Surrogate-model predictions for known or invented materials

ML-r2SCAN+rVV10 gives RbK3ZnP2 [P63/mmc] a me* along c of 0.270 m_0.
ML-r2SCAN+rVV10 predicts that MgScGaCl6 [P-31c] has a me* along c of 2.9 m_0.
ML-DFT-r2SCAN predicts that melilite-type strontium zinc silicate has a me* along c of 0.48 m_0.
ML-DFT-r2SCAN gives Tl2PO3F [Pnma] a me* along c of 0.79 m_0.
ML-DFT-r2SCAN predicts that SrHF [C2] has a me* along c of 0.77 m_0.
ML-DFT-r2SCAN gives CaB12C2 [Imma] a me* along c of 0.60 m_0.
ML-r2SCAN+rVV10 gives CsLiNpCl6 [P-31c] a me* along c of 42 m_0.
ML-r2SCAN+U predicts that GdMoO4 [C2] has a me* along c of 2.20 m_0.
ML-DFT-r2SCAN predicts that ordered AgTe0.5S1.5 [Cc] has a me* along c of 0.69 m_0.
ML-DFT-r2SCAN gives Na6Ca3Mg2Te2S6 [P1] a me* along c of 0.40 m_0.
ML-r2SCAN+rVV10 gives V3O6(PO4) [P63mc] a me* along c of 12.6 m_0.
ML-r2SCAN+rVV10 gives RaSrTe2 [P4/mmm] a me* along c of 0.43 m_0.
ML-r2SCAN+rVV10 predicts that K2Ag6Pb3Se14 [Cmc21] has a me* along c of 1.02 m_0.
ML-r2SCAN+rVV10 gives KInSnBr6 [P312] a me* along c of 0.80 m_0.
ML-DFT-r2SCAN predicts that CaCdSnO4 [Imma] has a me* along c of 0.32 m_0.
ML-r2SCAN+rVV10 gives Rb3AgSe2 [R-3c] a me* along c of 0.30 m_0.
ML-r2SCAN+rVV10 predicts that BiSbSe2S [R3m] has a me* along c of 0.44 m_0.
ML-r2SCAN+U predicts that BaCr(VO4)2 [P-3] has a me* along c of 13.9 m_0.
ML-DFT-r2SCAN predicts that LaNbOP2 [P21] has a me* along c of 0.97 m_0.
ML-r2SCAN+rVV10 gives NpLaBr4 [I4/m] a me* along c of 7.5 m_0.
ML-r2SCAN+rVV10 gives BaPtCl6 [R-3m] a me* along c of 0.86 m_0.
ML-DFT-r2SCAN predicts that Bi2Hf3(VO4)6 [R3] has a me* along c of 3.9 m_0.
ML-DFT-r2SCAN gives Rb2CdGeS4 [Pmn21] a me* along c of 0.37 m_0.
ML-r2SCAN+rVV10 predicts that LaSeCl [Pnma] has a me* along c of 0.72 m_0.